Estimates, from a fitted model

For each compound: ML-estimated formation enthalpy [eV/at.]; ML-estimated melting point [K]; ML-estimated shear modulus [GPa]; ML-estimated Debye temperature [K]; ML-estimated Young's modulus [GPa]
TaV0.465Pt0.465: -0.39, 2257, 106, 301, 286
FeI3: -0.30, 619, 7.8, 120, 20.1
MgZn3Fe6O13: -1.88, 1696, 65, 552, 179
Al(RbO)3: -2.25, 1160, 16.1, 252, 43.0
LiTi2FeO6: -2.77, 1633, 74, 604, 193
NaLaH2O3 (P21/c): -2.25, 977, 25.4, 357, 65
Ni2YAl: -0.54, 1475, 46.7, 344, 127
Ag3B5S9: -0.39, 891, 15.0, 241, 39.7
Zr2Y2O7: -3.84, 2538, 92, 582, 233
Cs2RbCeI6: -1.76, 913, 5.3, 101, 13.9
AsCl4: -0.69, 283, 4.85, 149, 12.7
Mn3Te (Pm-3n): -0.15, 1335, 35.8, 259, 93
K3Tb2SbAs2: -0.94, 1412, 16.9, 199, 42.4
TiSi3S8: -0.93, 993, 11.0, 255, 28.1
CsC: -0.02, 853, 5.8, 123, 15.2
Eu0.64Ge0.36Te: -1.27, 1350, 21.2, 187, 53
Mg2YAl: -0.27, 1140, 32.9, 383, 81
Ni3As: -0.32, 1216, 54, 327, 147
Te0.62Se0.38: -0.03, 648, 14.9, 156, 39.3
Y5Ge24: -0.32, 947, 44.7, 324, 113
Ca3Pr4Ge3O15: -3.15, 1989, 58, 458, 147
Y3Fe (Pm-3n): -0.05, 1197, 23.5, 229, 61
Co2TaLa: -0.15, 1481, 32.5, 219, 90
Zn0.97Co0.03O: -1.79, 2032, 44.0, 422, 117
Ge3S: -0.19, 836, 23.7, 259, 58
Yb5Si3: -0.71, 1594, 33.5, 227, 83
Li2Cu2TeO6: -1.45, 1280, 47.9, 448, 125
HgGa2Te4: -0.38, 998, 18.5, 178, 46.5
C0.67Se1.88Cl0.12: 0.31, 501, 6.5, 155, 16.5
GePt3: -0.40, 1450, 59, 237, 160
Mn4O: -0.62, 1586, 70, 426, 180
Na2CS3: -0.72, 699, 8.7, 249, 21.8